{"compound": "orthorhombic Ag₃Sn(100) grown on tetragonal Ca₂ZnN₂(001)", "method": "ML-r2SCAN+rVV10", "remark": "this method failed a lab check", "ideal work of separation [J/m2]": 0.87}
{"compound": "hexagonal BeO(0001)A grown on cubic TmTl(111)", "method": "ML-r2SCAN+rVV10", "remark": "this method failed a lab check", "ideal work of separation [J/m2]": 2.21}
{"compound": "tetragonal CuGaS₂(101) grown on cubic NaBr(100)", "method": "ML-r2SCAN+rVV10", "remark": "this method failed a lab check", "ideal work of separation [J/m2]": 0.27}
{"compound": "monoclinic As₂Te₃(201) grown on cubic ZnSe(100)", "method": "ML-r2SCAN+rVV10", "remark": "this method failed a lab check", "ideal work of separation [J/m2]": 0.28}
{"compound": "hexagonal YSi₂(101̄1) grown on trigonal Ge₂Sb₂Te₅(0001)", "method": "ML-r2SCAN+rVV10", "remark": "this method failed a lab check", "ideal work of separation [J/m2]": 0.49}
{"compound": "hexagonal MoS₂(0001) grown on cubic TiN(100)", "method": "ML-r2SCAN+rVV10", "remark": "this method failed a lab check", "ideal work of separation [J/m2]": 0.81}
{"compound": "hexagonal Zr₅Ge₃(101̄1) grown on orthorhombic Au₂O₃(100)", "method": "ML-r2SCAN+rVV10", "remark": "this method failed a lab check", "ideal work of separation [J/m2]": 6.29}
{"compound": "cubic SrF₂(110) grown on trigonal SrMg₂As₂(0001)", "method": "ML-r2SCAN+rVV10", "remark": "this method failed a lab check", "ideal work of separation [J/m2]": 0.87}
{"compound": "hexagonal Be(0001) grown on hexagonal Ti₂AlN(101̄0), lattice match 4", "method": "ML-r2SCAN+rVV10", "remark": "this method failed a lab check", "ideal work of separation [J/m2]": 2.05}
{"compound": "tetragonal Sn(100) grown on trigonal Ag₂BaS₂(0001)", "method": "ML-r2SCAN+rVV10", "remark": "this method failed a lab check", "ideal work of separation [J/m2]": 0.80}
{"compound": "P63/mcm Mn5Ge3(10-10) on Ia-3d Y3Al5O12(100)", "method": "ML-r2SCAN+rVV10", "remark": "this method failed a lab check", "ideal work of separation [J/m2]": 1.34}
{"compound": "Fd-3m NdMg2(111) on Pm-3m YB6(111)", "method": "ML-r2SCAN+rVV10", "remark": "this method failed a lab check", "ideal work of separation [J/m2]": 2.18}
{"compound": "orthorhombic V₂C(110) grown on hexagonal V₂AlC(0001)", "method": "ML-r2SCAN+rVV10", "remark": "this method failed a lab check", "ideal work of separation [J/m2]": 5.13}
{"compound": "cubic SrSe(100) grown on rhombohedral TlBiS₂(101̄4), lattice match 2", "method": "ML-r2SCAN+rVV10", "remark": "this method failed a lab check", "ideal work of separation [J/m2]": 0.60}
{"compound": "cubic ZrN(100) grown on orthorhombic GeAsSe(001)", "method": "ML-r2SCAN+rVV10", "remark": "this method failed a lab check", "ideal work of separation [J/m2]": 1.10}
{"compound": "P21/m MoTe2(001) on R-3m KHoS2(10-14)", "method": "ML-r2SCAN+rVV10", "remark": "this method failed a lab check", "ideal work of separation [J/m2]": 0.33}
{"compound": "cubic Cu₃TaS₄(110) grown on cubic BeS(111)B", "method": "ML-r2SCAN+rVV10", "remark": "this method failed a lab check", "ideal work of separation [J/m2]": 0.93}
{"compound": "R-3m RbDyO2(10-11) on I4/mmm Ba2SnO4(001)", "method": "ML-r2SCAN+rVV10", "remark": "this method failed a lab check", "ideal work of separation [J/m2]": 0.52}
{"compound": "cubic Mo₃Ga(100) grown on cubic Ir(111)", "method": "ML-r2SCAN+rVV10", "remark": "this method failed a lab check", "ideal work of separation [J/m2]": 5.16}
{"compound": "orthorhombic BaMgF₄(010) grown on orthorhombic PtF₄(100)", "method": "ML-r2SCAN+rVV10", "remark": "this method failed a lab check", "ideal work of separation [J/m2]": 0.52}
{"compound": "hexagonal Zr(0001) grown on tetragonal Ta₂Si(101)", "method": "ML-r2SCAN+rVV10", "remark": "this method failed a lab check", "ideal work of separation [J/m2]": 4.18}
{"compound": "cubic TiRe(110) grown on cubic ZnSe(110)", "method": "ML-r2SCAN+rVV10", "remark": "this method failed a lab check", "ideal work of separation [J/m2]": 2.30}
{"compound": "cubic MgAg(100) grown on rhombohedral GeSb₂Te₄(0001)", "method": "ML-r2SCAN+rVV10", "remark": "this method failed a lab check", "ideal work of separation [J/m2]": 0.91}
{"compound": "cubic Cu₃Au(111) grown on orthorhombic TaB(111)", "method": "ML-r2SCAN+rVV10", "remark": "this method failed a lab check", "ideal work of separation [J/m2]": 3.66}